Note: every value here is a machine-learned estimate of the named method's result; none was calculated or measured. Some random noise has been added.

Estimated HSE06 hybrid DFT puts the E_bind for neutral pair from neutral constituents (energy cost of separating the pair) for substitutional C on the O site next to substitutional Sb on the O site in θ-Al2O3 (C2/m) at 1.10 eV.
The estimated r2SCAN meta-GGA value of the relaxed work of adhesion for an interface holding 13.8 atoms/nm² of C between TiN(001) and rock salt-type TaN(110) (remark: not checked against measurements) is about 1.6 J m-2.
System: a Be–Ca defect pair (Be<sub>Si</sub>–Ca<sub>Si</sub>) in zinc-blende Si<sub>0.5</sub>Ge<sub>0.5</sub> (alloy with ordered site occupancy); functional: estimated HSE06 hybrid DFT; association energy (neutral pair from neutral constituents, positive = bound): about 0.68 eV.
The table lists the estimated HSE06 hybrid DFT binding energy (positive if they attract) (between neutral defects) for a defect pair of a native zirconium interstitial and a gold dopant on a zirconium site (Zr$_\text{i}$–Au$_\text{Zr}$) in zircon-type ZrSiO$_{4}$ as about 10.0 eV.
[estimated r2SCAN meta-GGA] The interface segregation energy for substitutional Al where CaSi (CrB type) meets Ge(001) (remark: an idealized interface) is about -0.25 eV.
As for the (V(Ti) + F(i)) complex in anatase titania (I41/amd, tetragonal), the binding energy (positive if they attract) (between neutral defects) with estimated HSE06 hybrid DFT comes out at about 1.39 eV.
The estimated HSE06 hybrid DFT number for the binding energy (positive if they attract) (between neutral defects) of Sc on Ge's site next to Sr on Si's site in zinc-blende SiGe (F-43m, an ordered alloy) is about 2.81 eV.
